Machine-learning estimates for known or invented materials (not calculations).

ML-r²SCAN run on Am2Zn6SO6 (space group Pmmn) finished: formation energy with spin-orbit coupling = -1.82 eV/atom
ML-r²SCAN run on La16Sc2Bi3AsRh2O40 (space group P-1) finished: formation energy with spin-orbit coupling = -2.95 eV/atom
ML-r²SCAN+rVV10 run on BaPdSi (space group #129) finished: formation energy with spin-orbit coupling = -0.68 eV/atom
ML-r²SCAN run on BaMo4In6 (space group I-42m) finished: formation energy with spin-orbit coupling = -0.01 eV/atom